At the ML-DFT (r2SCAN) level, ordered V2Ga2.5Al0.5(1 1 0) (P4/m) shows a work function of 4.27 eV.
At the ML-r2SCAN+rVV10 level, the Mg-terminated MgB2(0001)–K(110) interface (remark: this method failed a lab check) shows a work of separation of 0.74 J/m².
At the ML-r2SCAN+rVV10 level, LiI(100)/TlErS2(0001) (remark: this method failed a lab check) shows a work of separation of 0.19 J/m².
According to ML-DFT (r2SCAN), the strontium–tin anti-site defect pair in SrCaSn2O6 (C2/c) (charge: 0) has an energy to exchange two nearby atoms of 2.74 eV.
According to ML-hybrid DFT (HSE06), an oxygen substitutional on arsenic (OAs) in BaSr2As2 (P-3m1) (remark: further charges may be stable) has a transition level above valence band (+1/0) of 1.60 eV.
According to ML-r2SCAN+rVV10 with HSE06 band edges, antisite silver on the mercury sublattice (AgHg) in AgHgSeBr (Pmma) (remark: further charges may be stable) has a transition level above valence band (0/-1) of 0.65 eV.
According to ML-DFT (r2SCAN), Ca2Ni3CuGe4 (P-4m2) has a predicted band gap of 0.00 eV.
According to ML-r2SCAN+rVV10, the (01-14) surface of Na2Au (P-3m1) has a work function of 2.56 eV.
According to ML-r2SCANh, YSGG (Y3Sc2Ga3O12) (Ibca) has a predicted band gap of 5.16 eV.
At the ML-r2SCAN+rVV10 level, the Ti-terminated Ti2AlC(0001)–Sr(001) interface (remark: this method failed a lab check) shows a work of separation of 1.75 J/m².
At the ML-DFT (r2SCAN) level, a (1 0 0)-oriented surface of lutetium bismuthide (LuBi) (Fm-3m) shows a work function of 3.98 eV.
At the ML-DFT (r2SCAN) level, Rb2Li2Sc2Si2O9 (C2) (remark: without LO-TO splitting) shows a top optical phonon of 973 cm-1.
According to ML-r2SCAN+rVV10, Pnma CaTiO3(100) on P-3m1 SrMg2Sb2(0001) (remark: this method failed a lab check) has a work of separation of 0.90 J/m².
At the ML-r2SCAN+rVV10 with HSE06 band edges level, the TmTl(110)/TaON(100) interface (remark: this method failed a lab check; 4f levels left out) shows an electron barrier of 0.33 eV.
At the ML-DFT (r2SCAN) level, BaZnSbTe4 (P2/c) shows a bulk modulus of 26.0 GPa.
At the ML-DFT (r2SCAN) level, TiNbMnCo (P4mm) shows a plasma frequency of 4.08 eV.
At the ML-hybrid DFT (HSE06) level, non-crystalline Ge–Sr–O (24.8 at.% Ge, 12.8 at.% Sr and 62.4 at.% O) (remark: a learned potential made the glass) shows a predicted gap with tail states of 4.57 eV.
According to ML-r2SCAN+rVV10 with HSE06 band edges, monolayer BiOI on 1T-TaSe2 (remark: this method failed a lab check) has an electron barrier of 0.20 eV.
At the ML-r2SCAN+rVV10 level, K3Na2Li3Th2Zr3S14 (P-1) shows a predicted band gap of 2.04 eV.
According to ML-DFT (r2SCAN), Ba3ZrCo2 (Pmc2_1) has a predicted band gap of 0.00 eV.
According to ML-DFT (r2SCAN), Zn2Ge2AsP3 (C2) has a static permittivity of 12.7.
At the ML-DFT (r2SCAN) level, the (0001) surface of RbZnSb (P-6m2) shows an ionization energy of 1.25 eV.
According to ML-DFT (r2SCAN), gadolinium oxyhydride (GdHO) (Pm) has an electronic permittivity by r2SCAN of 4.77.
At the ML-HSE06+SOC level, the AlxGa1−xSb (x = 0.8125)/AlxGa1−xSb (x = 0.0625) heterojunction, strained to GaSb (001) (remark: this method failed a lab check) shows a hole barrier from the first layer into the second of -0.34 eV.
At the ML-r2SCAN+rVV10 with HSE06 band edges level, a tin substitutional on selenium (SnSe) in Rb2Se2 (P-62m) (remark: further charges may be stable) shows a transition level above valence band (0/-1) of 1.74 eV.
At the ML-DFT (r2SCAN) level, Sr3HfTiO7 (Imm2) (at 300 K) shows an isotopically pure lattice thermal conductivity of 2.83 W/(m K).
According to ML-DFT (r2SCAN), La3RhGa2 (Pnma) has a phonon-limited resistivity at 300 K of 266 μΩ cm.
According to ML-DFT (r2SCAN), Ba2SbO4 (I4/mmm) has a phonon-limited resistivity at 300 K of 53 μΩ cm.
At the ML-DFT (r2SCAN) level, Hf2YIrN (Cmcm) shows a bulk modulus of 162 GPa.
According to ML-DFT (r2SCAN), K2GeTe3O12 (R-3m) has a mean electron mass of 0.34 m_e.
At the ML-DFT (r2SCAN) level, the Er5Ga3/diamond(001) interface shows an interface energy of 3.10 J/m².
According to ML-HSE06+SOC, the ZnTe/AlxGa1−xSb (x = 0.5625) heterojunction, strained to GaSb (001) (remark: this method failed a lab check) has a hole barrier from the first layer into the second of -0.52 eV.